1. molybdenum(110) in contact with lanthanum oxide (0001): ML-r2SCAN+rVV10 with HSE06 band edges electron barrier 1.34 eV